Crystal, Space group, System, Method, Ionization energy [eV]
CaB2C2, Ibam, (100) surface, ML-r²SCAN, 1.88